Machine-learning estimates, not calculations

Compound	Theory	Remark	W_sep [J m⁻²]
Mg(0001) (P6₃/mmc) deposited on Cu₂HgSiSe₄(110) (Pmn2₁)	surrogate r2SCAN+rVV10	this method failed a lab check: work of separation	0.8
ZrRh₃(110) (Pm-3m) deposited on AuBr(001) (P4₂/ncm)	surrogate r2SCAN+rVV10	this method failed a lab check: work of separation	1.3